Machine-learning estimates, not calculations

monoclinic HfO2 in P21/c, substitutional Ni on the Hf site paired with substitutional Ba on the Hf site at nearest-neighbour distance by ML-predicted HSE06 → binding energy (positive if they attract) (between neutral defects) 1.63 eV